amorphous Si65Al35 oxynitride with 37% N by ML-r2SCAN+rVV10 (remark: a learned potential made the glass) => formation energy -2.26 eV atom⁻¹
non-crystalline Mg$_{0.5}$Ga$_{0.33}$Zr$_{0.17}$O$_x$ by ML-r2SCAN+rVV10 (remark: a learned potential made the glass) => formation energy -2.74 eV atom⁻¹
a-Ni–Ta–B (56 at.% Ni, 20 at.% Ta and 24 at.% B) by ML-r²SCAN (remark: a learned potential made the glass) => formation energy -0.22 eV atom⁻¹
non-crystalline Ge–Te–Se (24 at.% Ge, 59 at.% Te and 17 at.% Se) by ML-r2SCAN+rVV10 (remark: a learned potential made the glass) => formation energy 0.01 eV atom⁻¹
non-crystalline In$_{0.41}$Ta$_{0.4}$Sn$_{0.19}$O$_x$ by ML-r2SCAN+rVV10 (remark: a learned potential made the glass) => formation energy -2.37 eV atom⁻¹
non-crystalline Si$_{0.65}$P$_{0.21}$Ba$_{0.14}$O$_x$ by ML-r2SCAN+rVV10 (remark: a learned potential made the glass) => formation energy -2.90 eV atom⁻¹
amorphous C55Si31H14 at 2.728 g/cm³ by ML-r2SCAN+rVV10 (remark: a learned potential made the glass) => formation energy 0.29 eV atom⁻¹
non-crystalline Si$_{0.36}$Ga$_{0.35}$B$_{0.29}$O$_x$ by ML-r2SCAN+rVV10 (remark: a learned potential made the glass) => formation energy -2.47 eV atom⁻¹
non-crystalline Ge–Te–Se (19 at.% Ge, 40 at.% Te and 41 at.% Se) by ML-r2SCAN+rVV10 (remark: a learned potential made the glass) => formation energy -0.04 eV atom⁻¹
amorphous Ge23Te50Se19S8 by ML-r2SCAN+rVV10 (remark: a learned potential made the glass) => formation energy -0.03 eV atom⁻¹
non-crystalline Si$_{0.49}$Sc$_{0.31}$Hf$_{0.2}$O$_x$ by ML-r2SCAN+rVV10 (remark: a learned potential made the glass) => formation energy -3.34 eV atom⁻¹
amorphous Al48Si11Se34Te7 by ML-r2SCAN+rVV10 (remark: a learned potential made the glass) => formation energy -0.53 eV atom⁻¹
amorphous Zn73Si16Al11 oxide by ML-r2SCAN+rVV10 (remark: a learned potential made the glass) => formation energy -2.06 eV atom⁻¹
non-crystalline B–O (92 at.% B and 8 at.% O, 2.453 g/cc) by ML-r2SCAN+rVV10 (remark: a learned potential made the glass) => formation energy -0.06 eV atom⁻¹
amorphous Ni21Te79 by ML-r2SCAN+rVV10 (remark: a learned potential made the glass) => formation energy 0.00 eV atom⁻¹
non-crystalline In$_{0.75}$Ga$_{0.13}$Si$_{0.12}$O$_x$ by ML-r2SCAN+rVV10 (remark: a learned potential made the glass) => formation energy -1.97 eV atom⁻¹